Approximate values from a learned model for materials that may not exist (not calculations):

With ML-r²SCAN, we obtain for the lithium gold oxide Li3AuO3 (P4_2/mnm) a hole eff. mass of 2.81 mₑ. Calculations on SrAgYTe2S (P-1) with ML-r²SCAN yield a hole eff. mass of 0.55 mₑ. Calculations on C12H9ClN2O4S (Cc) with ML-r2SCAN+rVV10 yield a hole eff. mass of 9.6 mₑ. With ML-r2SCAN+U+rVV10, we obtain for Bi2(C2O4)(HAsO4)2·2H2O (P-1) a hole eff. mass of 3.7 mₑ. With ML-r²SCAN, we obtain for LaBi12Sc11O36 (P1) a hole eff. mass of 4.4 mₑ. Calculations on Sr3Ca3Al4O12 (R-3) with ML-r²SCAN yield a hole eff. mass of 6.6 mₑ. With ML-r2SCAN+rVV10, we obtain for Ga2SeS5 (P1) a hole eff. mass of 1.85 mₑ. With ML-r2SCAN+rVV10, we obtain for NH4CdCl3 (Pnma) a hole eff. mass of 2.66 mₑ. Calculations on CsLaBeS3 (Cmcm) with ML-r2SCAN+rVV10, without spin-orbit coupling, averaged at 300 K, over all directions yield an average effective mass of holes of 1.54 mₑ. With ML-r²SCAN, we obtain for MgSi2B12 (Cmc2_1) a hole eff. mass of 1.08 mₑ. Calculations on K5Nb5Bi10Se12O18 (P2_1/c) with ML-r²SCAN yield a hole eff. mass of 1.37 mₑ. Calculations on YNaOSe (P4/nmm) with ML-r²SCAN yield a hole eff. mass of 0.90 mₑ. With ML-r²SCAN, we obtain for the lead tungsten sulfide PbWS4 (I4_1/a) a hole eff. mass of 1.09 mₑ. Calculations on the tin manganese fluoride SnMnF5 (C2/c) with ML-r²SCAN yield a hole eff. mass of 2.06 mₑ. Calculations on the neodymium platinum oxide Nd4PtO7 (C2) with ML-r²SCAN yield a hole eff. mass of 3.05 mₑ. Calculations on Hf3InCuAsS4O7 (P1) with ML-r2SCAN+rVV10 yield a hole eff. mass of 2.66 mₑ.